Surrogate-model predictions

According to ML-estimated r2SCAN+rVV10, Fm-3m Li2Te(110) on Fm-3m KCl(100) has a work of separation of 0.3 J/m².
According to ML-estimated r2SCAN+rVV10, RuAl(110) on CeO2(111) (fluorite structure) (remark: this method failed a lab check: a work of adhesion's change between two substrates) has a work of separation of 2 J/m².